Neural-network predictions for materials that may not exist.

crystal	space group	case	functional	remark	result
a-Ge10Sb10S48Se32	-	-	an ML model of a learned potential	-	volumetric mass density 3.38 g/cc
BaCaZnP2	Cmc21	at 300 K	ML-DFT-r2SCAN	-	lattice thermal conductivity κ_pure of isotopically pure material 2.40 W/(m K)
trigonal YSc2N3	P-3m1, trigonal	Mg replacing Y, in the growth that favours it most	ML-r2SCAN with HSE06 band edges	further charges may be stable	E_form (EF at midgap) 0.74 eV
monoclinic Zn2BaTa2O8	C2/c, monoclinic	(110) facet	ML-DFT-r2SCAN	-	r²SCAN ΔE_ads(O) 2.83 eV
AgAu4In	Cmmm	Au and In on each other's sites, charge: 0	ML-DFT-r2SCAN	-	formation energy of a pair of neighbouring anti-site defects 0.19 eV
trigonal SnSe2 (0001) on cubic ZnGa2O4 (111)	-	-	ML-r2SCAN+rVV10 with HSE06 band edges	-	band offset VBM(SnSe2) − VBM(ZnGa2O4) -0.07 eV
cubic Mo	Im-3m, cubic	dilute limit of Sr doping	ML-DFT-r2SCAN	-	solution enthalpy referenced to the pure solute element 4.84 eV
SrCa3As2O	R3	-	ML-r2SCAN and r2SCAN+rVV10	-	clamped-ion dielectric permittivity ε(∞) 6.51
ZnCdSe (Zn content 62.5%)/In0.3125Al0.6875As0.5625Sb0.4375 heterojunction (substrate: GaAs0.375P0.625(001))	-	-	ML-HSE06 with spin–orbit coupling	this method failed a lab check	band offset VBM(Zn0.625Cd0.375Se) − VBM(In0.3125Al0.6875As0.5625Sb0.4375) -1.30 eV
tetragonal Y2PS	P4/mmm, tetragonal	-	ML-r2SCAN+rVV10	-	formation energy from the elements -2.16 eV per atom
cubic BaFeGe	P2_13, cubic	(100) facet	ML-DFT-r2SCAN	-	work function Φ 2.64 eV
tetragonal Li2CN2	I4/mmm, tetragonal	interstitial H	ML-r2SCAN with HSE06 band edges	further charges may be stable	(0/-) thermodynamic transition level above the valence band edge 3.02 eV
amorphous Si25Ge3Te45Se27	-	-	ML-r2SCAN+D3	a learned potential made the glass	estimated band gap Eg excluding band-tail states 1.47 eV
trigonal CaVAsO6	P-31c, trigonal	-	ML-DFT-r2SCAN	-	me* 1.30 m0
orthorhombic Sb2Se3 (101) with a SiO2 (110) [I-42d] overlayer	-	-	ML-r2SCAN+rVV10	this method failed a lab check	work of separation per unit area 0.92 J/m²
Ta2WTe6	C2/m	-	ML-r2SCAN+rVV10	-	plasma energy ħω_p 1.70 eV
triclinic CaTcOsF12	P1, triclinic	-	ML-DFT-HSE06	-	clamped-ion dielectric permittivity ε(∞) 2.27
tetragonal Ba2FeTaO6	I4/m, tetragonal	-	ML-DFT-HSE06	-	clamped-ion dielectric permittivity ε(∞) 4.79
cubic Rh3Sn	Pm-3m, cubic	(111) facet	ML-RPBE	-	RPBE-calculated oxygen adsorption energy ΔE_O* 0.79 eV
NiMnSnO4	Imma	-	ML-r2SCAN+U	-	me* 0.33 m0
(Ho,Sn)Ox-inserted amorphous SiO2/HfO2 at a cation dose of 3.6×10¹⁴ cm⁻² (50% Ho, 50% Sn)	-	-	ML-DFT-r2SCAN	a learned potential made the glass; this method failed a lab check; the HfO2 is largely crystalline	change in threshold voltage -0.182 V
orthorhombic K3Al2Si2	Immm, orthorhombic	Al–Si antisite pair, charge: 0	ML-DFT-r2SCAN	-	formation energy of a pair of neighbouring anti-site defects 0.50 eV
a-Fe51B35P14	-	-	ML-DFT-r2SCAN	a learned potential made the glass	volumetric mass density 6.34 g/cc
rhombohedral K4Bi5	R-3, rhombohedral	neutral vacancy on the Bi sublattice, Bi-rich	ML-DFT-r2SCAN	-	formation energy 0.48 eV
a-Si0.89Al0.11O1.641N0.203	-	-	ML-DFT-r2SCAN	a learned potential made the glass	estimated energy gap including band tails 4.35 eV
monoclinic YZr4N6	C2/m, monoclinic	-	ML-r2SCAN+rVV10	-	compression modulus 207 GPa
tetragonal Ir4Zn2As	P4/mmm, tetragonal	-	ML-DFT-r2SCAN	-	compression modulus 231 GPa
orthorhombic Y2OTe2	Ibam, orthorhombic	at 300 K	ML-r2SCAN+rVV10	-	lattice thermal conductivity κ_pure of isotopically pure material 2.64 W/(m K)
LuTa on amorphous Al2O3 with 2 O/nm² between them	-	-	ML-DFT-r2SCAN	a learned potential made the glass; this method failed a lab check	Φm,eff 3.41 eV
hexagonal Hf4AgC3	P6_3/mmc, hexagonal	neutral vacancy on the Hf sublattice, Hf-rich	ML-DFT-r2SCAN	-	formation energy 4.31 eV
HfCu4Ag	F-43m	-	ML-DFT-r2SCAN	-	plasma energy ħω_p 4.14 eV
tetragonal NbO2F	P4_2/m, tetragonal	-	ML-DFT-r2SCAN	-	hole mass 3.15 m0